# ML estimates for real and hypothetical materials

| Formula | Space group | Functional | Phonon-limited resistivity at 300 K [μΩ cm] |
|---|---|---|---|
| Eu3Ge2S2 | P21/m | ML-r²SCAN | 65 |
| MgPt2Bi | Fm-3m, #225 | ML-r²SCAN | 34 |
| Ca3Pd4Si4 | Immm, #71 | ML-r²SCAN | 31 |
| NbCo4Ru | F-43m | ML-r²SCAN | 42 |
| 1T-cobalt disulfide | - | ML-PBEsol + SOC | 37 |
| Dy2MgSiGe | P4/mbm, #127 | ML-r²SCAN | 42 |
| Ca4Ta4AlW5C5 | Cm, #8 | ML-GGA-PBEsol | 36 |
| Sc3NO2 | C2/c, #15 | ML-r²SCAN | 18 |